Properties predicted by machine learning for real and hypothetical materials

Formula, Symmetry, Method, Bulk modulus [GPa]
Ti2B3Pd3, "P63/mmc, #194", ML-r2SCAN, 213
RbAlSe2, "C2/c, #15", ML-r2SCAN, 19.6
CaMg11Ag, C2/m, ML-r2SCAN, 39.8
Sr5Ho8Mg4O21, "P-3, #147", ML-r2SCAN, 131
CuHfZrS4, "Imma, #74", ML-r2SCAN, 91
Eu2IrAl3, "P63/mmc, #194", ML-r2SCAN, 82
HfTa2Ti10Mo, "P-62m, #189", ML-r2SCAN, 130
Ca2Ag5F12, "P-1, #2", ML-r2SCAN, 53
Ta2CrMn, "Fm-3m, #225", ML-r2SCAN, 232
SrCaFe4O7, Cc, ML-r2SCAN+U, 100
Mn4ReAs5Pd2, "Cm, #8", ML-r2SCAN, 87
Ca3Hf2Ag6GeO12, "P2, #3", ML-r2SCAN, 113
Rb5Zn2Si3Sb5O20, "Amm2, #38", ML-r2SCAN, 70
Y5Mg6Sc2TlIr2, "R3, #146", ML-r2SCAN, 59
Fe9AlGe2, P63/mmc, ML-r2SCAN, 153
Ba8Sr23AlO32, "P4/mmm, #123", ML-r2SCAN, 85